Estimates for ideal, clean interfaces

ML-predicted r2SCAN+rVV10 predicts that the cubic Fe<sub>3</sub>O<sub>4</sub>(110)/rhombohedral LiPb(11-20) interface has an interfacial work of separation of 1.33 J/m².

ML-predicted r2SCAN+rVV10 predicts that the D03 Fe<sub>3</sub>Si(111)/cubic Mo<sub>3</sub>Si(111) interface has an interfacial work of separation of 5.62 J/m².